# ML estimates for possibly hypothetical materials (not first-principles results)

ML-r2SCAN shifted to the HSE06 gap run on ZrGeN2 (space group #166) finished: direct contribution to the absorption coefficient at 589 nm = 0.6 per μm